Estimates from a network trained on simulations for real and hypothetical materials

## Mg₂SSe in No. 8, lithium incorporated on the magnesium sublattice, under the most favorable growth conditions for the defect
ML-r2SCAN+rVV10 with HSE06 band edges results
remark: further charges may be stable
midgap formation energy: 0.3 eV

## DyMgIrAg in No. 216
ML-r2SCAN results
remark: 4f levels left out
estimated VBM–CBM gap: 0.0 eV

## melt-quenched amorphous hafnium magnesium zirconium oxynitride (Hf₀.₄₉Mg₀.₄₅Zr₀.₀₆O₁.₃₉₃N₀.₁₀₅)
ML-r2SCAN with HSE06's shift results
remark: a learned potential made the glass; this method failed a lab check
estimated Eg (Tauc): 4.7 eV

## PdSn₃ deposited on F-terminated diamond (110)
ML-r2SCAN with HSE06 band edges results
remark: this method failed a lab check
n-type SBH: 0.8 eV

## (30-1) Na₂HfO₃ surface in No. 12
ML-r2SCAN results
surface energy per unit area: 0.9 J m⁻²

## (001) MgZnW₂O₈ surface in No. 119
ML-r2SCAN results
ionisation energy: 8.2 eV

## WB₂ deposited on β-Ga₂O₃ (001)
ML-r2SCAN results
interface energy per unit area: 1.9 J m⁻²

## F-43m TbNiSb(100) on P3121 Te(10-10)
ML-r2SCAN+rVV10 results
remark: this method failed a lab check
work of separation: 1.6 J m⁻²